# Predictions of a model fitted to DFT for known or invented materials (not simulated directly)

## C4H5AsK2O7 (P2_12_12_1)
ML-r2SCAN+rVV10 results
effective mass (holes): 21 m0

## Ti3NTe (Cmcm), (0 0 1) surface
ML-r²SCAN results
work function φ: 3.6 eV

## RbBO2 (P2_1)
ML-GW (G0W0@r2SCAN) results
estimated band gap Eg: 7.4 eV

## CaAuGa2 (Cmcm), (1 1 0) surface
an ML model of the study of adsorption in HSE06 (starting from r2SCAN's structures) results
OH adsorption energy (HSE06): -1.2 eV

## VB (Pnma), (1 0 2) surface
ML-r²SCAN results
surface energy σ: 3.7 J m⁻²

## Cr on amorphous HfSiO4
ML-r²SCAN results
remark: a learned potential made the glass
work of separation W_sep without relaxation: 1.9 J m⁻²

## ordered CdTe0.25S0.75 (I-42m), (1 0 2) surface
ML-r2SCAN+rVV10 results
valence band maximum below the vacuum level: 6.0 eV

## interface of In0.6875Ga0.3125P with ZnSe on a (001) InP substrate
ML-HSE06 with spin–orbit coupling results
remark: this method failed a lab check
conduction band discontinuity ΔEc (positive if higher in ZnSe): 0.2 eV

## AgIn3Sb2Te2 (P-4m2), interstitial Cu
an ML model of the study of a defect (r2SCAN+rVV10, against HSE06's band edges) results
remark: further charges may be stable
defect formation energy E_f (EF at midgap, most favorable chemical potentials): 0.9 eV

## R-3m ScAlCO(01-12) on a P4_2/mmc PtS(110) substrate
ML-r2SCAN+rVV10 results
remark: this method failed a lab check
interface separation energy: 1.5 J m⁻²

## NbRu5 (P-62m), (0001) surface
ML-RPBE results
RPBE adsorption energy of CO: -1.8 eV

## Zn2CrNi2 (I4/m), (1 0 1) surface
ML-r²SCAN results
work function φ: 4.2 eV

## ε-GaSe, N_Se
ML-HSE results
remark: further charges may be stable
(+/0) thermodynamic transition level above the valence band edge: 0.0 eV

## AlNbO4 (C2/m), Al migration by the vacancy mechanism, charge: 3, path: the easiest
ML-r2SCAN on a learned potential's paths results
migration barrier: 1.9 eV

## Pt3Ge2Si (Pmmn)
ML-r²SCAN results
estimated band gap Eg: 0.0 eV

## Sr2ZnWO6 (P21/c)
ML-r²SCAN results
static dielectric constant: 26

## Y2Rh5InGa2 (P4/mbm)
ML-r²SCAN results
G: 65 GPa

## a-Ta0.44Si0.33Mg0.23O1.99
ML-r2SCAN+rVV10 results
remark: a learned potential made the glass
ΔE_form: -3.0 eV per atom

## Er4Se2SO3 (C2/m)
ML-r²SCAN results
static dielectric constant: 16

## TmCoC2 (Amm2)
ML-r²SCAN results
resistivity ρ at 300 K: 50 uOhm cm

## AgSi2As3 (Imm2)
ML-r²SCAN results
resistivity ρ at 300 K: 66 uOhm cm

## bilayer TaRhTe4
ML-r2SCAN+rVV10 results
remark: this method failed a lab check
separation work: 0.36 J m⁻²

## stack with a mixed oxide of tellurium (75%) and strontium (25%) between amorphous SiO2 and amorphous HfO2
ML-r²SCAN results
remark: a learned potential made the glass; this method failed a lab check; the HfO2 is largely crystalline
ΔVt: -0.89 V

## Zr2Ru3Pt3 (P63/mmc), (20-21) surface
ML-r²SCAN results
surface energy σ: 2.4 J m⁻²

## CeCu2Si2 (P4/nmm), (103) surface
ML-r²SCAN results
surface energy σ: 1.4 J m⁻²

## Ca6Cu3W4O18 (I4/mmm)
ML-r²SCAN results
G: 62 GPa

## GaP(110) with a NbRh overlayer
ML-r2SCAN with HSE06 band edges results
remark: this method failed a lab check
electron barrier height: 1.2 eV

## amorphous Zn60Al33Ti7 oxide
ML-r2SCAN with HSE06's shift results
remark: a learned potential made the glass; this method failed a lab check
estimated Tauc gap energy ET: 3.5 eV

## Co6IrPd (Fm-3m)
ML-r²SCAN results
E_form: 0.0 eV per atom

## ScMgPd2 (Fm-3m)
ML-r²SCAN results
ħω_p: 6.5 eV

## LiMgCdAlO4 (Pc)
ML-r²SCAN results
E_form: -2.5 eV per atom

## Li2CN2 (I4/mmm), Fe_Li
ML-r2SCAN with HSE06 band edges results
remark: further charges may be stable
(+/0) thermodynamic transition level above the valence band edge: 3.1 eV